# Surrogate-model predictions for known or invented materials (not simulated directly)

With ML-r²SCAN, we obtain for the (110) surface of Sr$_{6}$Ge$_{2}$ON (space group Fm-3m) an E$_{vac}$ − E$_{F}$ of 2.27 eV.
Calculations on the (001) surface of CsCON$_{4}$H (space group P-1) (from the bulk band edges) with ML-HSE yield an ionization potential (IP) of 5.74 eV.
With ML-r²SCAN, we obtain for Mn on Al$_{2}$O$_{3}$, with 4.5 O/nm² at the interface (remark: a learned potential made the glass) an unrelaxed work of separation of 2.02 J m⁻².
Calculations on amorphous B58Si42 oxide with ML-r2SCAN+rVV10 (remark: a learned potential made the glass) yield a modulus of elasticity of 35.3 GPa.
With ML-r²SCAN, we obtain for a neutral Co vacancy in Co$_{5}$Hf$_{8}$ (space group P-4m2) (Co-rich) an E$_{form}$ of 1.31 eV.
With ML-r2SCAN+rVV10, we obtain for double-layer LiS$_{2}$Cl (remark: this method failed a lab check) a work of separation of 0.257 J m⁻².
With ML-r²SCAN, we obtain for Zn$_{15}$HgAg$_{8}$B$_{8}$O$_{32}$ (space group I-4) an average electron effective mass of 0.39 m_e.
Calculations on a neutral Se vacancy in Sr3Ge2Se2 (space group Amm2) (Se-rich) with ML-r2SCAN+rVV10 yield an E$_{form}$ of 4.54 eV.